Estimates, from a fitted model

# ML-estimated Young's modulus [GPa]; ML-estimated bulk modulus [GPa]; ML-estimated shear modulus μ [GPa]; ML-estimated ΔH_f [eV/atom]
GeRu5 | 300 270 110 -0.03
Ba0.42Ni4Sb11.13Sn0.87 (Im-3) | 110 80 43 -0.23
YFe0.61Mn1.39Si2 | 185 110 72 -0.61
Al0.88Au0.12HCl2 | 14.8 10 5.8 -1.19
ErP2Os2 | 242 180 90 -0.81
CuAs (P-43n) | 77 80 29 -0.03
Ni0.9Au0.1 | 204 190 77 -0.02
Nd4Mn1.85Rh0.15Cd0.97Si4 | 120 80 49 -0.70
Hf2SnSi | 172 130 66 -0.69
Rb2Ni3P4O14 | 89 55 36 -2.25
Fe3.74Ge0.26N0.95 | 170 160 61 -0.08
C3Si2SnZr2 | 189 140 76 -0.38
K2WS4 (Pnma) | 18.0 16 7.2 -1.05
Nd2Sn2Fe2C (C2/m) | 114 90 44 -0.50
TaC3B | 393 280 160 -0.04
Dy0.8Ce0.2 | 52 37 21 -0.04
Fe2VB4 | 406 260 170 -0.52
Zr3B4 | 400 200 170 -0.95
AuCoPd (Fm-3m) | 143 180 51 -0.02